# Approximate values from a learned model for materials that may not exist (not calculations)

an ML model of the study of adsorption in HSE06+D4 (starting from r2SCAN+rVV10's structures) gives the (100) surface of orthorhombic C₂Hf₂ (#61) a CO adsorption energy (HSE06+D4) of -1.5 eV.
ML-r2SCAN with HSE06's shift predicts that amorphous K18Se55Te27 (remark: a learned potential made the glass; this method failed a lab check) has a predicted Tauc optical gap of 1.1 eV.